Estimates, from a fitted model

ML-estimated electron work function [eV]
trigonal Sn<sub>0.4</sub>Pb<sub>0.6</sub>Bi<sub>4</sub>Te<sub>7</sub> (P-3m1, no. 164): 5.11
MgMn<sub>2</sub>Se<sub>4</sub>: 4.97
Hf<sub>3</sub>Tl: 4.19
ZrS<sub>1.65</sub>Se<sub>0.35</sub>: 5.29
La<sub>0.4</sub>Yb<sub>0.6</sub>B<sub>6</sub>: 2.89
IrB<sub>6</sub>: 5.33
Fe<sub>0.09</sub>Ni<sub>0.91</sub>: 4.86
Mn<sub>2</sub>O: 4.04
Nd<sub>2</sub>B<sub>5</sub>: 2.46
Rb<sub>2</sub>SeI<sub>6</sub>: 5.13
tetragonal As<sub>2</sub>Co<sub>2</sub>Mg (I4/mmm, no. 139): 4.84
bismuth phosphide: 4.44
monoclinic Al<sub>0.02</sub>Ga<sub>0.98</sub>Se (C2/m, no. 12): 5.29
orthorhombic K<sub>2</sub>MgTe<sub>2</sub> (Ibam, no. 72): 3.68
Cs<sub>2</sub>SeI<sub>6</sub>: 5.05
Na<sub>2</sub>SeI<sub>6</sub>: 5.13